Estimates for ideal, clean interfaces

Q: What does ML-predicted r²SCAN+rVV10 give for P213 CoSi(100) on P-3m1 Hf2N2S(0001) (remark: this method failed a lab check: work of separation)?
A: The ideal work of separation (W$_{sep}$) is 1.97 J m⁻².

Task: estimate the ML-predicted r²SCAN+rVV10 result for ScNbO$_{4}$(010) (P2/c) with a CuSe$_{2}$(010) (Pnnm) overlayer (remark: this method failed a lab check: work of separation).
Answer: ideal work of separation (W$_{sep}$) 0.44 J m⁻²

Task: estimate the ML-predicted r²SCAN+rVV10 result for NdHg(111) (Pm$\bar{3}$m) with a Tm(10$\bar{1}$0) (P6$_{3}$/mmc) overlayer.
Answer: ideal work of separation (W$_{sep}$) 2.19 J m⁻²

Q: What does ML-predicted r²SCAN+rVV10 give for BaCl$_{2}$(100) (Pnma) with a V$_{3}$Sb(100) (Pm$\bar{3}$n) overlayer (remark: this method failed a lab check: work of separation)?
A: The ideal work of separation (W$_{sep}$) is 0.93 J m⁻².